{"formula": "La2InSi2", "sg": "P4/mbm", "xc": "ML-r²SCAN", "elastic constant C66 [GPa]": 46.0}
{"formula": "intermetallic Sr4GaTi3", "sg": "Pmm2, #25", "xc": "ML-r²SCAN", "elastic constant C66 [GPa]": 18.0}
{"formula": "Ba2SrPt", "sg": "Pnna", "xc": "ML-r²SCAN", "elastic constant C66 [GPa]": 9.2}
{"formula": "Ca3GeS4", "sg": "Pmm2, #25", "xc": "ML-r2SCAN+rVV10", "elastic constant C66 [GPa]": 35.9}
{"formula": "intermetallic HfMoGa", "sg": "P4/nmm, #129", "xc": "ML-r²SCAN", "elastic constant C66 [GPa]": 135.8}
{"formula": "intermetallic Y3Ga4In2", "sg": "C2/m, #12", "xc": "ML-r²SCAN", "elastic constant C66 [GPa]": 59.2}
{"formula": "uranium iridium oxide UIr2O7", "sg": "Cmcm, #63", "xc": "ML-r2SCAN+U", "elastic constant C66 [GPa]": 43.3}
{"formula": "Si22H24O16Sm2", "sg": "P-1, #2", "xc": "ML-r2SCAN+rVV10", "elastic constant C66 [GPa]": 13.6}
{"formula": "intermetallic Y2Cu", "sg": "I4/mmm, #139", "xc": "ML-r²SCAN", "elastic constant C66 [GPa]": 31.1}
{"formula": "Ba3La2Fe2Ti3O15", "sg": "Cmmm, #65", "xc": "ML-r2SCAN+U", "elastic constant C66 [GPa]": 100.5}
{"formula": "intermetallic BaLaIn2", "sg": "P4/mmm, #123", "xc": "ML-r²SCAN", "elastic constant C66 [GPa]": 31.5}
{"formula": "LiHfSe3S", "sg": "P2_1/m, #11", "xc": "ML-r²SCAN", "elastic constant C66 [GPa]": 18.1}
{"formula": "TaWIr2", "sg": "P4/mmm", "xc": "ML-r²SCAN", "elastic constant C66 [GPa]": 172.6}
{"formula": "lead titanium oxide PbTiO4", "sg": "P1, #1", "xc": "ML-r²SCAN", "elastic constant C66 [GPa]": 66.4}
{"formula": "C8H8Cl2O6", "sg": "P1, #1", "xc": "ML-r2SCAN+rVV10", "elastic constant C66 [GPa]": 10.3}
{"formula": "lanthanum bismuth titanium oxide LaBi3Ti3O12", "sg": "Pc, #7", "xc": "ML-r²SCAN", "elastic constant C66 [GPa]": 67.0}
{"formula": "intermetallic CaRh2In", "sg": "Pmmn, #59", "xc": "ML-r²SCAN", "elastic constant C66 [GPa]": 38.6}
{"formula": "Sr2SiS4", "sg": "Pnma", "xc": "ML-r²SCAN", "elastic constant C66 [GPa]": 13.8}
{"formula": "zirconium tantalum boride ZrTa3B4", "sg": "Pmm2, #25", "xc": "ML-r²SCAN", "elastic constant C66 [GPa]": 247.1}
{"formula": "Li2ZnGeBi3S10", "sg": "P1, #1", "xc": "ML-r²SCAN", "elastic constant C66 [GPa]": 18.2}
{"formula": "erbium gallium cobalt silicide Er2Ga3Co3Si4", "sg": "P4/nmm, #129", "xc": "ML-r²SCAN", "elastic constant C66 [GPa]": 87.7}
{"formula": "Ca2Mg5In9Sb9Te7", "sg": "C2, #5", "xc": "ML-r2SCAN+rVV10", "elastic constant C66 [GPa]": 17.3}
{"formula": "SrScSbO", "sg": "P4/nmm, #129", "xc": "ML-r²SCAN", "elastic constant C66 [GPa]": 54.2}
{"formula": "Hf4AlC2", "sg": "Cmcm", "xc": "ML-r2SCAN+rVV10", "elastic constant C66 [GPa]": 160.9}